Estimates, from a fitted model

Columns: ML-estimated formation energy [eV/atom]; ML-estimated mean atomic volume [Å^3]
ThCu5 -0.15 15.30
Cu2PoCl6 -0.76 24.4
Pu3Au22 -0.27 18.36
ThNi3 -0.40 15.46
polonium dibromide (PoBr2) -0.45 34.0
AmN2 -1.06 12.41
NpN3 -0.66 13.59
RbPuAlH2O5 -2.53 13.27
MgTh6O13 -4.01 14.48
RbK2PuCl6 -2.33 33.1
Y6UO12 -3.86 14.20
Np2S5 (space group C2/c, no. 15) -1.54 21.0
AgThSeN -1.39 19.81
ThRu (space group P4/mmm, no. 123) -0.50 22.2
SbPuI -1.16 32.1
PaCo -0.34 17.92
Am2ZnWO7 -2.85 12.55
CuNpSn -0.34 22.0